# Neural-network predictions for possibly hypothetical materials

Q: What does ML-r2SCAN+rVV10 give for amorphous Te-S-Ge-Si (28 at.% S, 19 at.% Ge and 5 at.% Si, balance Te) (remark: a learned potential made the glass)?
A: The Young's modulus is 17.9 GPa.

Q: What does ML-r2SCAN+rVV10 give for amorphous titanium tungsten silicon oxide (Ti0.64W0.18Si0.18O2.18) (remark: a learned potential made the glass)?
A: The Young's modulus is 78 GPa.